Machine-learning estimates, not calculations

SiC, substitutional Mo on the Si sublattice diffusing with a Si vacancy in the +2 charge state, 4H | ML-r2SCAN | migration enthalpy 5.15 eV
Al2O3 [C2/m], Mo migration by the interstitial mechanism, θ-phase, charge +6 | ML-r2SCAN | activation energy for migration 2.62 eV
HfO2 [Pca21], As_O + V_O complex [+3], polar orthorhombic | ML-predicted HSE06 | activation energy for migration 2.03 eV
rutile TiO2, Mn interstitial in charge state +3 | surrogate r2SCAN | hopping barrier for long-range diffusion 1.1 eV
La2O3, As_int(+1), hexagonal | estimated r2SCAN | kinetic barrier to long-range diffusion 0.97 eV
YOF [R-3m], interstitially diffusing Sn with charge +4, rhombohedral | ML-estimated r2SCAN | energy barrier for diffusion (excluding formation) 2.62 eV